## LaCoN2 (space group P4/nmm)
ML-r2SCAN, quasi-harmonic to first order results
r²SCAN orientation-averaged coefficient of linear thermal expansion at room temperature: 9 10⁻⁶/K

## ZnCN2 (space group I-42d, tetragonal)
ML-r2SCAN, quasi-harmonic to first order results
r²SCAN orientation-averaged coefficient of linear thermal expansion at room temperature: 2 10⁻⁶/K

## CaRh2In (space group P63/mmc, hexagonal)
ML-r2SCAN, quasi-harmonic to first order results
r²SCAN orientation-averaged coefficient of linear thermal expansion at room temperature: 12 10⁻⁶/K

## PaCoC2 (space group P4/nmm, tetragonal)
ML-r2SCAN, quasi-harmonic to first order results
r²SCAN orientation-averaged coefficient of linear thermal expansion at room temperature: 7 10⁻⁶/K

## NaCu2O4 (space group I41/a)
ML-r2SCAN, quasi-harmonic to first order results
r²SCAN orientation-averaged coefficient of linear thermal expansion at room temperature: 14 10⁻⁶/K

## LaY3 (space group P63/mmc, hexagonal)
ML-r2SCAN, quasi-harmonic to first order results
r²SCAN orientation-averaged coefficient of linear thermal expansion at room temperature: 10 10⁻⁶/K

## LiSc2Si4B8 (space group P2/m)
ML-r2SCAN results
average linear thermal expansivity at room temperature: 8 10⁻⁶/K

## Sr3GaAlSi2 (space group Imm2)
ML-r2SCAN results
average linear thermal expansivity at room temperature: 13 10⁻⁶/K

## BaSr2Si2O7 (space group P2221, orthorhombic)
ML-r2SCAN, quasi-harmonic to first order results
r²SCAN orientation-averaged coefficient of linear thermal expansion at room temperature: 12 10⁻⁶/K

## ScB6 (space group R-3c, rhombohedral)
ML-r2SCAN, quasi-harmonic to first order results
r²SCAN orientation-averaged coefficient of linear thermal expansion at room temperature: 5 10⁻⁶/K

## Mg2Ga5 (space group I4/mmm, tetragonal)
ML-r2SCAN, quasi-harmonic to first order results
r²SCAN orientation-averaged coefficient of linear thermal expansion at room temperature: 18 10⁻⁶/K

## Ti4GeIr7 (space group I212121, orthorhombic)
ML-r2SCAN results
average linear thermal expansivity at room temperature: 8 10⁻⁶/K

## Sr2LaAg (space group P4mm, tetragonal)
ML-r2SCAN, quasi-harmonic to first order results
r²SCAN orientation-averaged coefficient of linear thermal expansion at room temperature: 17 10⁻⁶/K

## TiSn3O8 (space group Immm, orthorhombic)
ML-r2SCAN results
average linear thermal expansivity at room temperature: 4 10⁻⁶/K

## Ta2MoAsW (space group I4/mmm, tetragonal)
ML-r2SCAN results
average linear thermal expansivity at room temperature: 6 10⁻⁶/K

## Ti5S8 (space group C2/m, monoclinic)
ML-r2SCAN results
average linear thermal expansivity at room temperature: 12 10⁻⁶/K

## FrCsFe2Te4 (space group Pbcn, orthorhombic)
ML-r2SCAN results
average linear thermal expansivity at room temperature: 25 10⁻⁶/K

## 6H-perovskite Ba3MgSb2O9
ML-r2SCAN results
average linear thermal expansivity at room temperature: 12 10⁻⁶/K

## Mn5Al2Si3 (space group P4mm, tetragonal)
ML-r2SCAN results
average linear thermal expansivity at room temperature: 13 10⁻⁶/K

## Mn4Co4SiGe3 (space group C2/m, monoclinic)
ML-r2SCAN results
average linear thermal expansivity at room temperature: 13 10⁻⁶/K

## Rb2ZrGe3As6 (space group Ibam, orthorhombic)
ML-r2SCAN+rVV10 results
average linear thermal expansivity at room temperature: 16 10⁻⁶/K

## Na2LiInB6Se12 (space group C2221, orthorhombic)
ML-r2SCAN+rVV10 results
average linear thermal expansivity at room temperature: 13 10⁻⁶/K

## Be7Si2O11 (space group C222, orthorhombic)
ML-r2SCAN results
average linear thermal expansivity at room temperature: 4 10⁻⁶/K

## CaRh2O4 (space group Fd-3m)
ML-r2SCAN, quasi-harmonic to first order results
r²SCAN orientation-averaged coefficient of linear thermal expansion at room temperature: 4 10⁻⁶/K

## Mg4In6O13 (space group P42/mmc, tetragonal)
ML-r2SCAN, quasi-harmonic to first order results
r²SCAN orientation-averaged coefficient of linear thermal expansion at room temperature: 6 10⁻⁶/K

## SrRu4Sn12 (space group Im-3)
ML-r2SCAN results
average linear thermal expansivity at room temperature: 10 10⁻⁶/K

## MgCo6Zn5 (space group P-3m1, trigonal)
ML-r2SCAN, quasi-harmonic to first order results
r²SCAN orientation-averaged coefficient of linear thermal expansion at room temperature: 15 10⁻⁶/K

## Sc2InCu2 (space group P3m1)
ML-r2SCAN, quasi-harmonic to first order results
r²SCAN orientation-averaged coefficient of linear thermal expansion at room temperature: 14 10⁻⁶/K

## Fe3Sn7 (space group I4/mmm, tetragonal)
ML-r2SCAN, quasi-harmonic to first order results
r²SCAN orientation-averaged coefficient of linear thermal expansion at room temperature: 18 10⁻⁶/K

## NiCa (space group Pm-3m, cubic)
ML-r2SCAN, quasi-harmonic to first order results
r²SCAN orientation-averaged coefficient of linear thermal expansion at room temperature: 18 10⁻⁶/K

## Sc2Ir3Ga9 (space group P4/mmm, tetragonal)
ML-r2SCAN, quasi-harmonic to first order results
r²SCAN orientation-averaged coefficient of linear thermal expansion at room temperature: 11 10⁻⁶/K

## CeRhCd (space group P-62m, hexagonal)
ML-r2SCAN, quasi-harmonic to first order results
r²SCAN orientation-averaged coefficient of linear thermal expansion at room temperature: 13 10⁻⁶/K